Surrogate-model predictions

Formula; Space group; System; Functional; Remark; Result
monoclinic HfO2; -; one N atom in place of a host O atom immediately neighbouring a single Be atom replacing Hf; surrogate HSE06; shallow levels aren't counted; +2/+1 level, VBM-referenced 2.07 eV
4H-SiC; -; defect pair of H incorporated on the C sublattice and vanadium incorporated on the Si sublattice; surrogate hybrid DFT (HSE06); -; pairing energy (H_C^{+} + vanadium_Si^{+} ⇌ (H_C-vanadium_Si)^{2+}, > 0 is attractive) 0.26 eV
α-Al2O3; R-3c; complex of Fe substituting for Al and Se at an O site; ML-estimated HSE06; -; equilibrium binding energy at mid-gap 0.62 eV